Estimated by a model fitted to DFT

estimated r2SCAN+rVV10 run on P4/nmm LaOBr(001) on P63/mmc InGaO3(11-20) finished: work of separation W_sep = 0.46 J/m²
estimated r2SCAN+rVV10 run on K(110) on a TaN-terminated ε-TaN-structured TaN(11−21) substrate (remark: this method has passed no lab check, and failed one on pairs that react) finished: work of separation W_sep = 1 J/m²
estimated r2SCAN+rVV10 run on Fm-3m Pd(100) on R-3m LiRhO2(10-14) (remark: this method failed a lab check: work of separation) finished: work of separation W_sep = 1.89 J/m²
estimated r2SCAN+rVV10 run on TaB2(10-11) [P6/mmm] on top of TiB2(10-11) [P6/mmm] finished: work of separation W_sep = 5.51 J/m²
estimated r2SCAN+rVV10 run on Li(110) [Im-3m] on top of Sr4As2O(001) [I4/mmm] (remark: this method failed a lab check: work of separation) finished: work of separation W_sep = 0.66 J/m²
estimated r2SCAN+rVV10 run on V3Sn(110) [Pm-3n] on top of Si(111) [Fd-3m] (remark: this method failed a lab check: work of separation) finished: work of separation W_sep = 5.16 J/m²
estimated r2SCAN+rVV10 run on MgAu(110) [Pm-3m] on top of LaPt2(110) [Fd-3m] finished: work of separation W_sep = 2.17 J/m²
estimated r2SCAN+rVV10 run on NiAl(110) on a Cu2O(111) substrate (remark: this method failed a lab check: a work of adhesion's change between two substrates) finished: work of separation W_sep = 2.19 J/m²
estimated r2SCAN+rVV10 run on CuZn(110) on N-ended TaN(11−21) (ε-TaN structure) (remark: this method has passed no lab check, and failed one on pairs that react) finished: work of separation W_sep = 2.12 J/m²
estimated r2SCAN+rVV10 run on Ag(001) on NbB(010) (CrB structure) (remark: this method has passed no lab check, and failed one on pairs that react) finished: work of separation W_sep = 2.76 J/m²
estimated r2SCAN+rVV10 run on Im-3m V(100) on Im-3 IrAs3(100) (remark: this method failed a lab check: work of separation) finished: work of separation W_sep = 4.06 J/m²
estimated r2SCAN+rVV10 run on LaBr3(11-20) [P6_3/m] on top of BeO(10-10) [P6_3mc] finished: work of separation W_sep = 0.24 J/m²
estimated r2SCAN+rVV10 run on CrO2(110) [P4_2/mnm] on top of Li2CeP2(0001) [P-3m1] (remark: this method failed a lab check: work of separation) finished: work of separation W_sep = 1.28 J/m²
estimated r2SCAN+rVV10 run on Ba2TiO4(001) [P2_1/c] on top of NaCl(100) [Fm-3m] finished: work of separation W_sep = 0.56 J/m²
estimated r2SCAN+rVV10 run on Gd2BiO2(101) [I4/mmm] on top of CaI2(0001) [P-3m1] (remark: this method failed a lab check: work of separation) finished: work of separation W_sep = 0.22 J/m²
estimated r2SCAN+rVV10 run on WN(0001) [P-6m2] on top of Zr(0001) [P6_3/mmc] finished: work of separation W_sep = 5.83 J/m²
estimated r2SCAN+rVV10 run on ZnS(100) [F-43m] on top of SrMoO4(001) [I4_1/a] finished: work of separation W_sep = 0.84 J/m²
estimated r2SCAN+rVV10 run on Pmmn Cu3Ge(100) on P4/mmm TaRu(101) finished: work of separation W_sep = 3.66 J/m²
estimated r2SCAN+rVV10 run on Cd(0001) on a MoO2(010) substrate (remark: this method has passed no lab check, and failed one on pairs that react) finished: work of separation W_sep = 0.65 J/m²
estimated r2SCAN+rVV10 run on ZrTe2(0001) [P-3m1] on top of In(110) [I4/mmm] finished: work of separation W_sep = 0.48 J/m²
estimated r2SCAN+rVV10 run on Rh(110) [Fm-3m] on top of ZrNi3(10-11) [P6_3/mmc] finished: work of separation W_sep = 5.26 J/m²
estimated r2SCAN+rVV10 run on AlSb(100) [F-43m] on top of ZnTe(110) [F-43m] finished: work of separation W_sep = 0.68 J/m²
estimated r2SCAN+rVV10 run on C2/m TiO(201) on P63/mmc Hf(0001) finished: work of separation W_sep = 3.07 J/m²
estimated r2SCAN+rVV10 run on C(100) [Fd-3m] on top of SbI3(10-11) [R-3] finished: work of separation W_sep = 0.73 J/m²
estimated r2SCAN+rVV10 run on K(110) on a Ta-terminated tungsten carbide-structured TaN(10−12) substrate (remark: this method has passed no lab check, and failed one on pairs that react) finished: work of separation W_sep = 1.16 J/m²
estimated r2SCAN+rVV10 run on TiSe2(0001) [P-3m1] on top of NdAlO3(0001) [R-3c] (remark: this method failed a lab check: work of separation) finished: work of separation W_sep = 0.43 J/m²
estimated r2SCAN+rVV10 run on Pb(100) [Fm-3m] on top of RuIn3(001) [P4_2/mnm] (remark: this method failed a lab check: work of separation) finished: work of separation W_sep = 1.28 J/m²
estimated r2SCAN+rVV10 run on CuBSe2(103) [I-42d] on top of RbAlF4(100) [P4/mbm] finished: work of separation W_sep = 0.42 J/m²
estimated r2SCAN+rVV10 run on R-3m B13C2(01-12) on P63/mcm Hf5Si3(10-10) finished: work of separation W_sep = 4.81 J/m²
estimated r2SCAN+rVV10 run on BaZnOS(011) [Cmcm] on top of Ac2O3(0001) [P-3m1] finished: work of separation W_sep = 0.85 J/m²
estimated r2SCAN+rVV10 run on Im-3m W(100) on Fm-3m PrH2(110) finished: work of separation W_sep = 2.8 J/m²
estimated r2SCAN+rVV10 run on BeTe(110) [F-43m] on top of SmSI(0001) [R-3m] finished: work of separation W_sep = 0.17 J/m²